ScGaSiO5 (space group Pnnm) by ML-r2SCAN+U => formation energy from the elements -3.04 eV/atom
TbAl4ZnCu6B2 (space group P-4m2) by ML-r2SCAN => formation energy from the elements -0.26 eV/atom
Ti8Hf (space group I4/mmm) by ML-r2SCAN => formation energy from the elements 0.09 eV/atom
Mg8Au2Al (space group Imm2) by ML-r2SCAN => formation energy from the elements -0.27 eV/atom
Cu4SnO4 (space group P4/mmm) by ML-r2SCAN+rVV10 => formation energy from the elements -0.81 eV/atom
Hf2Ti4Nb3Si4Mo10 (space group I-4m2) by ML-r2SCAN => formation energy from the elements -0.38 eV/atom
Na7Tl (space group P-4m2) by ML-OFR2 => formation energy from the elements -0.04 eV/atom
C10H18BF3NO3PS (space group P-1) by ML-r2SCAN+rVV10 => formation energy from the elements -0.59 eV/atom
NaAuGa2Te4 (space group I-4) by ML-r2SCAN+rVV10 => formation energy from the elements -0.41 eV/atom
Pt4Cu3Sb (space group I4/mmm) by ML-r2SCAN => formation energy from the elements -0.22 eV/atom
CrIr2O7 (space group P2_1/c) by ML-r2SCAN+rVV10 => formation energy from the elements -1.26 eV/atom
Li3MgMn3V9O24 (space group R3) by ML-r2SCAN => formation energy from the elements -2.53 eV/atom